Estimates for ideal, clean interfaces

{"compound": "NbC(110)–Rh(111) interface", "method": "surrogate r²SCAN+rVV10", "remark": "this method has passed no lab check, and failed one on pairs that react", "interfacial cleavage energy [J/m^2]": 4.91}